Compound	Space group	Theory	Elastic constant (C44) [GPa]
Y6RhAs2	P-62m	ML-r2SCAN	46.8
Gd4 Ni1 O7	Cmcm	ML-r²SCAN+U	44.7
ordered Zr0.9Ti0.1O2	P1	ML-r²SCAN+U	84.9
Mg1 Pd3 Sr2	Cm	ML-r2SCAN	24.6
Al1 Bi3 Nb2	P63/mmc	ML-r2SCAN	36.1
C6 Cd1 Nb2	P42/mnm	ML-r²SCAN+U	60.0
Ga2 S2 Te1	Cc	ML-r²SCAN+rVV10	25.0
Bi1 Sb1 Se3	R3m	ML-r²SCAN+rVV10	18.6
Ca2Au3Ga4Al	P-4m2	ML-r2SCAN	27.5
F2 O1 Se1	P21/c	ML-r²SCAN+rVV10	11.1
Ag2 Co1 Se4 Sn1	Pmn21	ML-r²SCAN+rVV10	11.8
As2 Ba1 S4	P1	ML-r²SCAN+rVV10	10.9
V3Ni24Te2As8	P3	ML-r2SCAN	36.3
Ge2 N1 Ru2 Sr2	C2/m	ML-r2SCAN	49.6
Au1 Rh1 Ta1	Imm2	ML-r2SCAN	104.5
Ge1 Rh3 Sr2	R-3m	ML-r2SCAN	34.7